O7P4Se (P-1, #2), (01-1)-oriented surface by ML-r²SCAN+D4 => ionization energy 6.8 eV
RaS2Se (P-421m, #113), (100)-oriented surface by ML-r²SCAN+rVV10 => ionization energy 5.3 eV